Estimates, from a fitted model

Table. ML-estimated volume per atom [Å³].
Ni3Pb5Sr2 = 23.9
Cu4Y3P6 = 16.73
Ir2BaHoS8 = 20.7
GaBeNa3Si2O8 = 12.24
Nb6DyGe6 = 17.43
BaZr2KF11 = 14.69
PbBiLi6 = 18.91
Pt2BaSe3 = 25.8